Estimates for ideal, clean interfaces

Crystal, Method, Work of separation [J/m²]
Fd3̄m Ca₂Ta₂O₇ (100) on top of P4̄2₁m AgYTe₂ (001), estimated r2SCAN+rVV10, 1.63